Surrogate-model predictions

* AlInAs2 (100) [zincblende (110)]/cubic GeTe (111) interface: surrogate r²SCAN+rVV10 work of separation W_sep 0.5 J m-2
* CaMoO4 (001) (scheelite structure)/Sn (100) interface: surrogate r²SCAN+rVV10 (remark: this method failed a lab check: a work of adhesion's change between two substrates) work of separation W_sep 0.3 J m-2
* MnIr (101)/InPS4 (100) interface: surrogate r²SCAN+rVV10 (remark: this method failed a lab check: work of separation) work of separation W_sep 1.6 J m-2
* C2/m AlNbO4(001) on Pmn21 AgCu2PS4(010): surrogate r²SCAN+rVV10 work of separation W_sep 0.3 J m-2